* BiCrTe4 (C2/m): ML-HSE06 estimated electronic band gap 0.00 eV
* hexagonal Cr₂AlC(0001) contact on hexagonal GaN(10-10): ML-r2SCAN+rVV10 with HSE06 band edges (remark: this method failed a lab check) electron barrier height 1.08 eV
* ML PdSe₂ contacted by NiAl(110): ML-r2SCAN+rVV10 with HSE06 band edges (remark: this method failed a lab check) electron barrier height 1.02 eV
* amorphous Zn72Ge16Co12 oxide: ML-r2SCAN+rVV10 (remark: a learned potential made the glass) ρ 5.32 g/cc
* amorphous Te68Ta32 oxide: ML-r2SCAN with HSE06's shift (remark: a learned potential made the glass; this method failed a lab check) estimated Tauc gap 3.73 eV
* Rb₂Zn₂In₄HgSe₁₀ (#9): ML-GW (G0W0 from r2SCAN) estimated electronic band gap 2.29 eV
* InGaAg₆Pt₆(101) surface (#82): an ML model of the study of adsorption in HSE06+D4 (starting from r2SCAN's structures) OH adsorption energy (HSE06+D4) 0.18 eV
* LiZn2GaS4 (I-42m): ML-HSE06+D3 estimated electronic band gap 3.78 eV
* Y₄InGaAu₂ (#15): ML-PBEsol + spin-orbit coupling intrinsic resistivity at 300 K 79 μΩ·cm
* Ni2Ga2Sb (P3m1), (11-20) surface: ML-r²SCAN E_surf 0.88 J m⁻²
* RbTlI4 (F-43m): ML-HSE06 clamped-ion dielectric permittivity ε(∞) 4.00
* P3121 Se(10-10) on P-4m2 InGaAs2(001) [zincblende (100)]: ML-r2SCAN+rVV10 with HSE06 band edges ΔE_v (Se relative to InGaAs₂) -0.52 eV
* melt-quenched amorphous (Ga₂O₃)₀.₃₂₅(ZnO)₀.₅₇(WO₃)₀.₁₀₆: ML-r2SCAN+rVV10 (remark: a learned potential made the glass) E_form -1.88 eV per atom
* ZrBe2Au2Br14OF2 (P3): ML-r2SCAN+rVV10 ΔH_f -1.07 eV per atom
* cubic Fe(110) contact on rhombohedral perovskite CsGeI₃(11-20), lattice match 2: ML-r2SCAN+rVV10 with HSE06 band edges (remark: this method failed a lab check) electron barrier height 0.95 eV
* Ni₂In/ZnTe(001) metal-semiconductor junction: ML-r²SCAN energy per unit interface area 0.42 J m⁻²
* Pt₃Ni₂ (#123): ML-r²SCAN Drude plasma frequency 6.61 eV
* RbZn₄P₃ (#123), calculated at 300 K: ML-r2SCAN+rVV10 κ_L (isotopically pure) 2.40 W m-1 K-1
* AgCuIn₂S₄ (#121), Hᵢ: ML-r2SCAN with HSE06 band edges (remark: further charges may be stable) trap level E_t − E_v (0/+) 1.05 eV
* interface of AlₓGa₁₋ₓN (x = 0.625) with InₓAl₁₋ₓN (x = 0.3125), pseudomorphic on ZnO(0001): ML-HSE06 + spin-orbit coupling (remark: this method failed a lab check) ΔE_c (In₀.₃₁₂₅Al₀.₆₈₇₅N relative to Al₀.₆₂₅Ga₀.₃₇₅N) -0.83 eV
* Ni₈Si (#139): ML-r²SCAN estimated electronic band gap 0.00 eV
* In0.25Al0.5Ga0.25N/In0.25Ga0.75N on ZnO(0001): ML-HSE06 + spin-orbit coupling (remark: this method failed a lab check) ΔE_v (In₀.₂₅Al₀.₅Ga₀.₂₅N relative to In₀.₂₅Ga₀.₇₅N) -0.32 eV
* LaZnSn (#194), V(Sn) (q = 0), Sn-rich chemical potentials: ML-r²SCAN ΔE_f 3.07 eV
* TaPtPd₂ (#59): ML-r²SCAN estimated electronic band gap 0.00 eV
* ML WS₂ contacted by Nb(110): ML-r2SCAN+rVV10 with HSE06 band edges (remark: this method failed a lab check) electron barrier height 0.78 eV
* LaMg5Sb4 (P-3m1), (0001) surface: ML-r2SCAN+rVV10 E_surf 0.54 J m⁻²
* Ca₂SnS₃F₂ (#62): ML-r²SCAN bulk modulus 50.8 GPa
* Nb₃Pb/Ge(111) metal-semiconductor junction: ML-r²SCAN energy per unit interface area 0.29 J m⁻²
* Ca₄NiO₅(011) surface (#59): ML-r2SCAN+U ionisation energy 3.81 eV
* ML α-In₂Se₃ (tetrahedral In down) contacted by Pt₃Sn(111): ML-r2SCAN+rVV10 unrelaxed W_sep 0.49 J m⁻²
* Y₃Fe₂Ru₄ (#2), Ru–Y exchange defect, charge: 0: ML-r²SCAN ΔE for site exchange of a nearby atom pair 2.60 eV
* InAs–Ca₂La₂O₅ interface: ML-r2SCAN with hybrid band edges (remark: a learned potential made the glass; this method failed a lab check) ΔE_c (Ca₂La₂O₅ relative to InAs) 3.09 eV